Estimates, from a fitted model

Columns: ML-estimated elastic constant C33 [GPa]; ML-estimated Debye temperature [K]; ML-estimated melting point [K]; ML-estimated ΔH_f [eV/atom]
EuAl8Cr4 = 179 467 1555 -0.24
TaNi = 359 287 1843 -0.26
PrIn3CoSn2 = 126 231 1035 -0.39
CsTmO2 = 172 301 2003 -3.03
Ti0.15Nb0.85Si2 = 434 680 2104 -0.55
HoB2Ir2C = 374 319 2199 -0.59
Mg0.044Hf0.044Al0.912N0.95Mo0.05 = 340 802 2308 -1.55
VIn3O7 = 255 410 1600 -2.04
GaAsSe4 = 41.6 184 846 -0.34
NdNi2Se2C = 171 293 1370 -0.73
Bi0.7Ge0.3 [R-3m] = 51 139 543 0.01
TmTaO4 = 325 403 2227 -3.57
La5Si2Ge = 85 225 1639 -0.76
LuAl2Ni2C [I4/mmm] = 238 341 1760 -0.59
Zr0.08Ti0.92 = 181 364 1747 -0.04
Gd3Fe3Sb10 = 129 250 1295 -0.52
AlS [P-6m2] = 32.6 322 1388 -1.24
CaSm2Zr2O8 = 258 494 2398 -3.77
Rb3NaCr2Se8 [P-3m1] = 28.2 152 846 -0.87
Mg2.98Yb0.02Al8FeSi6 = 161 484 1062 -0.14
Ba2ZrSe4 = 97 216 1717 -2.00
MgNiY = 89 277 1101 -0.29
YCo2Fe2N [I4/mmm] = 251 380 1567 -0.47
Br0.04H1.96 = 2.49 141 37.2 0.09
TiB1.8124Ga0.1576 = 426 1061 2940 -1.01
YCo = 132 292 1379 -0.17
Er2RuGa4P2 = 177 296 1497 -0.86
Sr15C19 = 84 287 1483 -0.16
LaTl9Te6 = 55 121 977 -0.49